Machine-learning estimates, not calculations

According to estimated r2SCAN+rVV10, the Rh (110) [Fm-3m]/AlF3 (01-12) [R-3c] interface (remark: this method failed a lab check: work of separation) has a work of separation of 0.44 J/m².
According to estimated r2SCAN+rVV10, Os (0001) in contact with Ta2O5 (100) (B-type pentoxide type) (remark: this method failed a lab check: a work of adhesion's change between two substrates) has a work of separation of 1.3 J/m².